Machine-learning estimates, not calculations

Formula, Space group, System, Theory, Binding energy (positive if they attract) (between neutral defects) [eV]
alpha-quartz silica, No. 154, carbon–lithium complex (C_Si–Li_Si), ML-estimated hybrid DFT (HSE06), 1.6